Values estimated by a neural network for real and hypothetical materials (not calculations).

1. Ag(111) on a NaF(001) (rock salt structure) substrate: ML-r²SCAN+rVV10 with HSE06 band edges electron barrier 4.2 eV